Estimated by a model fitted to DFT

When the Nb–Si complex (Nb(Hf)–Si(O)) in m-HfO2 is calculated with ML-estimated HSE06 hybrid DFT, the Eb for Nb(Hf)^{1+} + Si(O)^{4+} → (Nb(Hf)–Si(O))^{5+} (isolated defects minus complex) is -0.39 eV. We ran ML-HSE06 hybrid DFT on the C–Cl complex (C(Al)–Cl(i)) in theta-Al2O3 and found that its Eb for C(Al)^{1+} + Cl(i)^{1-} → (C(Al)–Cl(i))^{0} (isolated defects minus complex) is 2.89 eV.